| compound | space group | system | method | remark | result |
|---|---|---|---|---|---|
| glassy 87ZrO2·10.2Ga2O3·2.8In2O3 | - | - | ML-r2SCAN+rVV10 | a learned potential made the glass | density 5.5 g/cm^3 |
| GaAgO2 | R-3m | neutral V_{O} defect, under oxygen-rich conditions | ML-DFT (r2SCAN) | - | ΔE_f 4.0 eV |
| amorphous Ti57Nb35Zr8 oxide | - | - | ML-r2SCAN+rVV10 | a learned potential made the glass | E_form -3.2 eV per atom |
| Na3Li3Fe3P4O16 | I2_13 | - | ML-r2SCAN+U | - | hole effective mass m_h* 31 m0 |
| BaYCo4As4 | P4/mmm | - | ML-DFT (r2SCAN) | - | modulus of rigidity 48 GPa |
| Pb2Y15In15O48 | P1 | - | ML-DFT (r2SCAN) | - | modulus of rigidity 65 GPa |
| ordered Ga3Sn0.125Si0.875CN3 | Cm | - | ML-DFT (r2SCAN) | - | orientation-averaged linear expansion coefficient α(300 K) 3 10⁻⁶/K |
| Ba0.5Pb0.5TiO3/LaLuO3 heterostructure grown on BiAl0.25Sc0.75O3(001) | - | - | an ML model of a dielectric-dependent hybrid + spin-orbit coupling | this method failed a lab check | conduction band offset of LaLuO3 with respect to Ba0.5Pb0.5TiO3 3.6 eV |
| trigonal Pr2O2Se(0001)/rhombohedral KErTe2(10-14) interface | - | - | ML-r2SCAN+rVV10 | this method failed a lab check | work of separation W_sep 0.7 J m⁻² |
| amorphous SiO2/HfO2 stack with an oxide layer whose cations are 75% sodium and 25% strontium | - | - | ML-DFT (r2SCAN) | a learned potential made the glass; this method failed a lab check; the HfO2 is largely crystalline | Vth change -1.53 V |
| glassy Ag22Te78 | - | - | ML-r2SCAN+rVV10 | a learned potential made the glass | modulus of elasticity 29 GPa |
| R32 Ga7Te10(01-12) on R3m BaTiO3(11-20) | - | - | ML-r2SCAN+rVV10 with HSE06 band edges | - | valence band offset of Ga7Te10 with respect to BaTiO3 2.7 eV |